Machine-learning estimates, not calculations

monoclinic ScNbO$_{4}$(010) on orthorhombic Sr$_{3}$GeO(010)
functional: ML-estimated r²SCAN+rVV10
work of separation: 1.49 J m⁻²

WO$_{2}$(111)–Hf(0001) interface
functional: ML-estimated r²SCAN+rVV10
remark: this method has passed no lab check, and failed one on pairs that react
work of separation: 3.45 J m⁻²